Task: estimate the ML-HSE06+SOC result for the CdS1−xSex (x = 0.9375)/InxGa1−xP (x = 0.5625) interface on a (001) ZnTe substrate (remark: this method failed a lab check).
Answer: electron barrier from the first layer into the second 0.31 eV

Task: estimate the ML-HSE06+SOC result for the In0.1875Ga0.8125As0.875P0.125/Al0.125Ga0.875As0.8125P0.1875 interface on a (110) GaAs substrate (remark: this method failed a lab check).
Answer: electron barrier from the first layer into the second 0.23 eV

Q: What does ML-HSE06+SOC give for the Al0.5625Ga0.4375As0.625Sb0.375/GaAs1−xSbx (x = 0.5) interface on a (110) AlAs0.375Sb0.625 substrate (remark: this method failed a lab check)?
A: The electron barrier from the first layer into the second is -0.41 eV.

Task: estimate the ML-HSE06+SOC result for Zn0.75Mg0.25Se/GaP on Al0.5625Ga0.4375P(001) (remark: this method failed a lab check).
Answer: electron barrier from the first layer into the second 0.14 eV

Task: estimate the ML-HSE06+SOC result for In0.75Ga0.25As/Hg0.25Zn0.75Te on Al0.3125In0.6875Sb(001) (remark: this method failed a lab check).
Answer: electron barrier from the first layer into the second 1.10 eV

Q: What does ML-HSE06+SOC give for the InxGa1−xAs (x = 0.75)/GaAs1−xPx (x = 0.5) interface on a (001) GaP substrate (remark: this method failed a lab check)?
A: The electron barrier from the first layer into the second is 0.81 eV.

Task: estimate the ML-HSE06+SOC result for the Ge/AlAs1−xPx (x = 0.125) interface on a (001) GaAs substrate (remark: this method failed a lab check).
Answer: electron barrier from the first layer into the second -0.08 eV

Q: What does ML-HSE06+SOC give for the AlxGa1−xAs (x = 0.3125)/Al0.5Ga0.5As0.9375P0.0625 interface on a (110) In0.125Ga0.875P substrate (remark: this method failed a lab check)?
A: The electron barrier from the first layer into the second is -0.13 eV.

Task: estimate the ML-HSE06+SOC result for the In0.3125Ga0.6875As0.75Sb0.25/Al0.3125Ga0.6875As0.375Sb0.625 interface on a (001) In0.9375Al0.0625As substrate (remark: this method failed a lab check).
Answer: electron barrier from the first layer into the second 0.64 eV

Q: What does ML-HSE06+SOC give for the In0.0625Al0.6875Ga0.25N/In0.1875Al0.5Ga0.3125N interface on a (10−10) ZnO substrate (remark: this method failed a lab check)?
A: The electron barrier from the first layer into the second is -0.48 eV.

Q: What does ML-HSE06+SOC give for the InxGa1−xAs (x = 0.3125)/Si interface on a (110) MgS substrate (remark: this method failed a lab check)?
A: The electron barrier from the first layer into the second is -0.09 eV.

Task: estimate the ML-HSE06+SOC result for the Ge1−xSnx (x = 0.125)/AlxGa1−xAs (x = 0.0625) interface on a (110) Ge substrate (remark: this method failed a lab check).
Answer: electron barrier from the first layer into the second 0.22 eV

Task: estimate the ML-HSE06+SOC result for Si0.625Ge0.34375Sn0.03125/Si0.46875Ge0.53125 on Ge(001) (remark: this method failed a lab check).
Answer: electron barrier from the first layer into the second 0.10 eV

Task: estimate the ML-HSE06+SOC result for In0.8125Al0.1875As/Sn on AlAs0.8125Sb0.1875(110) (remark: this method failed a lab check).
Answer: electron barrier from the first layer into the second 0.22 eV

Task: estimate the ML-HSE06+SOC result for the GaAs1−xSbx (x = 0.5625)/Si0.875Ge0.0625Sn0.0625 interface on a (001) GaAs substrate (remark: this method failed a lab check).
Answer: electron barrier from the first layer into the second -0.56 eV

Q: What does ML-HSE06+SOC give for the InxGa1−xSb (x = 0.625)/In0.5625Al0.375Ga0.0625Sb interface on a (001) In0.5625Al0.4375Sb substrate (remark: this method failed a lab check)?
A: The electron barrier from the first layer into the second is 0.45 eV.

Q: What does ML-HSE06+SOC give for the AlP/In0.125Ga0.875As0.5P0.5 interface on a (001) AlP substrate (remark: this method failed a lab check)?
A: The electron barrier from the first layer into the second is 0.56 eV.

Q: What does ML-HSE06+SOC give for the AlAs1−xSbx (x = 0.1875)/InxAl1−xP (x = 0.25) interface on a (001) GaAs0.8125P0.1875 substrate (remark: this method failed a lab check)?
A: The electron barrier from the first layer into the second is -0.07 eV.

Task: estimate the ML-HSE06+SOC result for the In0.1875Ga0.8125As0.125Sb0.875/MgS1−xSex (x = 0.8125) interface on a (110) InP substrate (remark: this method failed a lab check).
Answer: electron barrier from the first layer into the second 0.35 eV

Task: estimate the ML-HSE06+SOC result for the Si1−xGex (x = 0.75)/HgxZn1−xS (x = 0.4375) interface on a (001) Zn0.75Cd0.25Se substrate (remark: this method failed a lab check).
Answer: electron barrier from the first layer into the second -0.46 eV

Task: estimate the ML-HSE06+SOC result for the Si1−xGex (x = 0.34375)/Si1−xGex (x = 0.03125) interface on a (001) Si0.5Ge0.5 substrate (remark: this method failed a lab check).
Answer: electron barrier from the first layer into the second -0.28 eV

Q: What does ML-HSE06+SOC give for the InxGa1−xAs (x = 0.75)/In0.4375Al0.375Ga0.1875As0.5P0.5 interface on a (001) InP substrate (remark: this method failed a lab check)?
A: The electron barrier from the first layer into the second is 0.74 eV.

Q: What does ML-HSE06+SOC give for the Si1−xGex (x = 0.28125)/In0.0625Al0.8125Ga0.125As0.625Sb0.375 interface on a (110) GaAs substrate (remark: this method failed a lab check)?
A: The electron barrier from the first layer into the second is 0.12 eV.

Task: estimate the ML-HSE06+SOC result for In0.5625Ga0.4375As0.875P0.125/AlAs0.875Sb0.125 on InP(001) (remark: this method failed a lab check).
Answer: electron barrier from the first layer into the second 0.61 eV